None of the values below was calculated or measured; each is a machine-learned estimate of what the named method would yield. Some random noise has been added.

The surrogate r2SCAN functional places the relaxed adhesion energy (work per area to split the interface, minimized over which surface keeps the impurity) for the Ru(0001)/rock salt-type LiF(001) stack with F at 12.7 atoms per nm² between the layers (remark: not checked against measurements) at 0.11 J/m2.
The predicted interfacial work of separation for LaInO3(100) (orthorhombic perovskite structure) coated with V(110), with an amount of C equivalent to 0.56 ML at the boundary (remark: not checked against measurements), using surrogate r2SCAN, is 1.0 J/m².
Note that the surrogate r2SCAN+rVV10 relaxed work of adhesion for Sn(100) bonded to tungsten carbide-type TaN(10-10) with 1.1e15 atoms/cm² of N in between (remark: this method has passed no lab check, and failed one on pairs that react) is 0.3 J/m2.
Modelling Ag(111) on TiO2(110) (rutile structure) with Mg impurities at 9.6e14 cm⁻² where the two meet (remark: this method failed a lab check: a work of adhesion's change between two substrates) with surrogate r2SCAN+rVV10, one finds that the relaxed separation energy per unit area is 2.22 J/m².
For Ag(111) on rhombohedral perovskite-type LaAlO3(10-14) with O at an areal density of 11.1 nm^-2 where the two meet (remark: not checked against measurements), surrogate r2SCAN gives the relaxed work of separation (cost per unit area of detaching the film, with the impurity on the more favourable face) as 1.30 J/m2.
For the Sb(0001)/Mo-ended SrMoO3(001) (cubic perovskite structure) junction incorporating 8.8 atoms/nm² of N (remark: not checked against measurements), the work of adhesion (energy per area to part the interface into relaxed surfaces, leaving the impurity where the energy is lower) expected from surrogate r2SCAN is 0.07 J/m².
